Estimates, from a fitted model

# ML-estimated energy gap [electronvolts]; ML-estimated highest phonon frequency [cm⁻¹]; ML-estimated Debye temperature [K]; ML-estimated atomic volume [Å³]; ML-estimated formation enthalpy [eV/atom]
K4Mg(SiSe3)2, 2.96 468 200 28.5 -1.25
Co2Ge3Mg3O12, 3.21 812 620 10.14 -2.24
Sr3Al2N4, 2.95 730 440 15.54 -1.22
RbAl(AsS3)2, 2.52 495 210 25.3 -0.71
Ca5Ge2N6, 2.84 759 480 15.10 -0.95
monoclinic La2MgPdO6 (P21/c, #14), 1.92 667 430 12.30 -2.77
Li3Nb9(TeO8)4, 3.37 943 390 13.11 -2.37
Tl1.67Sb0.33S3, 1.69 408 150 26.3 -0.26
Nd2Cu5Pb2O10 (Fmmm), 1.18 599 320 13.31 -1.64
Nd4Mn(BiS5)2, 1.31 347 240 23.0 -1.59
Sm4S3O4, 2.61 513 320 17.92 -3.16
Cd0.2In2.4Ag0.4Te3.4S0.6, 0.88 286 160 32.8 -0.43
Pr3.2La4.8Sb2S15, 1.83 334 280 24.0 -1.97
Bi1.98In0.02SBr2O11, 3.91 1032 240 15.18 -0.67
BaCoSeF, 1.32 297 250 20.3 -2.15
trigonal Ba0.98Eu0.02Cu2GeS4 (P3121, #152), 2.50 397 300 21.7 -0.98